Estimates from a network trained on simulations for materials that may not exist:

compound; space group; theory; cohesive energy with spin-orbit coupling [eV/atom]
LaGePd4Sn2; R-3m; ML-r2SCAN; 4.42
Mn4ThHo5Sb15; C2/m; ML-r2SCAN; 3.71
KRb3Sb2O5; Cm; ML-r2SCAN+rVV10; 3.75
BiCsCl14; P1; ML-r2SCAN+rVV10; 2.06
BiCo6La12; Im-3; ML-r2SCAN; 4.12
Mg9Cu2SnBIr3; Pm; ML-r2SCAN; 3.49
N4PtAu; P4/mmm; ML-r2SCAN; 4.14
Zn2CuAu2RhTi2; P-4m2; ML-r2SCAN; 3.97
Sc4Ru2Zn; R-3m; ML-r2SCAN; 4.71
Ni6PdSc; C2/m; ML-r2SCAN; 4.59
Cu2ZnMg8; Cm; ML-r2SCAN; 2.13
MgCIr; Imma; ML-r2SCAN; 5.36